| Formula | Symmetry | Functional | Transverse contraction ratio |
|---|---|---|---|
| K4Ba8Al3GaTe16 | R-3 | ML-r²SCAN+rVV10 | 0.276 |
| BaUBi | I4/mmm, No. 139 | ML-r²SCAN+rVV10 | 0.264 |
| V14Ni12SbS30 | R-3m | ML-r²SCAN+rVV10 | 0.254 |
| LaLuMg7Ru2 | P4/mmm | ML-DFT-r2SCAN | 0.260 |
| Hf9Mg5Zn13Co6P4 | R3m, No. 160 | ML-DFT-r2SCAN | 0.268 |
| RuZn | Pm-3m, No. 221 | ML-DFT-r2SCAN | 0.331 |
| BaP2F12 | P-1, No. 2 | ML-r²SCAN+rVV10 | 0.278 |
| YAl3Rh3W | Cmmm, No. 65 | ML-DFT-r2SCAN | 0.304 |
| TiCr4B4F8 | Pnna | ML-DFT-r2SCAN | 0.274 |
| Hf2NbSi2BRh9 | Pm-3m, No. 221 | ML-DFT-r2SCAN | 0.338 |
| DyPd2Ge2 | I4/mmm, No. 139 | ML-DFT-r2SCAN | 0.357 |
| MoCu22 | Fd-3m, No. 227 | ML-DFT-r2SCAN | 0.347 |
| CoPtCu | P4/nmm, No. 129 | ML-DFT-r2SCAN | 0.336 |
| Y2MgSnGe | Pmmn, No. 59 | ML-DFT-r2SCAN | 0.214 |
| Sr5ZnGa3Rh3 | Cmcm | ML-DFT-r2SCAN | 0.308 |
| Sc4MgAu5 | P4/mmm | ML-DFT-r2SCAN | 0.339 |
| La3Zn2Al | P4/mmm, No. 123 | ML-DFT-r2SCAN | 0.271 |
| Zr15Al11AgPd9 | Pmm2 | ML-DFT-r2SCAN | 0.312 |
| CaBiBr2Cl2 | Pnma, No. 62 | ML-DFT-r2SCAN | 0.307 |
| Ta2CoNiCr2Si2 | P-4m2, No. 115 | ML-DFT-r2SCAN | 0.289 |
| CuZn(SO3)2 | P21/c | ML-DFT-r2SCAN | 0.290 |
| PtAu2Al6 | P-3m1, No. 164 | ML-DFT-r2SCAN | 0.346 |
| Ti3Al11Ga4Fe4Pd | Pm, No. 6 | ML-DFT-r2SCAN | 0.223 |
| Ba2Au6Ge | P-3m1, No. 164 | ML-DFT-r2SCAN | 0.383 |